ML-r2SCAN+rVV10 predicts that Pb and S on each other's sites in Pb3S4 [R-3c, No. 167] (charge: 0) has an energy to exchange two nearby atoms of 1.82 eV.
ML-r²SCAN predicts that Mo and Si on each other's sites in V5Si4Mo5 [Pm, No. 6] (charge: 0) has an energy to exchange two nearby atoms of 1.89 eV.
ML-r²SCAN gives Nb and Ta on each other's sites in TaNbMn [I4mm, No. 107] (charge: 0) an energy to exchange two nearby atoms of 0.03 eV.
ML-r²SCAN predicts that Zr and Ti on each other's sites in Sr4ZrTiGe2O12 [P3221, No. 154] (charge: 0) has an energy to exchange two nearby atoms of 0.08 eV.
ML-r²SCAN predicts that Pd and Co on each other's sites in Co6NiPd [C2/m, No. 12] (charge: 0) has an energy to exchange two nearby atoms of 0.04 eV.
ML-r²SCAN predicts that Fe and V on each other's sites in FeV4S8 [C2/m] (charge: 0) has an energy to exchange two nearby atoms of 0.48 eV.
ML-r²SCAN gives Al and Te on each other's sites in Al3Te8 [R-3] (charge: 0) an energy to exchange two nearby atoms of 1.96 eV.
ML-r²SCAN gives B and Pd on each other's sites in Pd5B2P [Pnna, No. 52] (charge: 0) an energy to exchange two nearby atoms of 3.33 eV.
ML-r²SCAN predicts that Nb and Mo on each other's sites in TiNb4Mo3 [Pmmm, No. 47] (charge: 0) has an energy to exchange two nearby atoms of -0.06 eV.
ML-r²SCAN gives Zn and Zr on each other's sites in Zr3Zn3C5 [P63/mmc] (charge: 0) an energy to exchange two nearby atoms of 3.33 eV.
ML-r²SCAN predicts that Cs and La on each other's sites in Cs5La [Cmmm, No. 65] (charge: 0) has an energy to exchange two nearby atoms of 0.04 eV.
ML-r2SCAN+rVV10 predicts that Sn and K on each other's sites in K3NaZn2Sn2 [Pm, No. 6] (charge: 0) has an energy to exchange two nearby atoms of 1.75 eV.
ML-r²SCAN predicts that Cu and Ge on each other's sites in MgCu6Ge2 [P4/mmm, No. 123] (charge: 0) has an energy to exchange two nearby atoms of 0.56 eV.
ML-r2SCAN+rVV10 gives Sn and La on each other's sites in La5Sn3 [P63/mcm, No. 193] (charge: 0) an energy to exchange two nearby atoms of 3.28 eV.
ML-r2SCAN+rVV10 gives Al and Hf on each other's sites in Hf10AlSi3B [R-3m, No. 166] (charge: 0) an energy to exchange two nearby atoms of 1.56 eV.
ML-r²SCAN gives Hf and O on each other's sites in Hf5O4 [I4/m] (charge: 0) an energy to exchange two nearby atoms of 5.99 eV.
ML-r²SCAN gives V and Y on each other's sites in Y5V24 [I-43m, No. 217] (charge: 0) an energy to exchange two nearby atoms of 1.58 eV.
ML-r²SCAN predicts that Sr and Ni on each other's sites in Sr3Ni7N4 [Immm, No. 71] (charge: 0) has an energy to exchange two nearby atoms of 3.35 eV.
ML-r²SCAN predicts that Pd and Cu on each other's sites in Cu7Pd [Fm-3m, No. 225] (charge: 0) has an energy to exchange two nearby atoms of 0.11 eV.
ML-r²SCAN predicts that Ta and Ba on each other's sites in Ba4Ta2O9 [P63/m] (charge: 0) has an energy to exchange two nearby atoms of 4.94 eV.
ML-r2SCAN+rVV10 gives Se and Na on each other's sites in NaCa3GeSe3 [P-42m, No. 111] (charge: 0) an energy to exchange two nearby atoms of 3.58 eV.
ML-r²SCAN gives Zn and Te on each other's sites in Zn4TeSe3 [Pmn21] (charge: 0) an energy to exchange two nearby atoms of 5.70 eV.
ML-r²SCAN gives Ga and Hf on each other's sites in Hf5Ga3 [I4/mcm] (charge: 0) an energy to exchange two nearby atoms of 2.23 eV.
ML-r²SCAN gives Sn and Pt on each other's sites in Pt3Sn [Pm-3m, No. 221] (charge: 0) an energy to exchange two nearby atoms of 2.08 eV.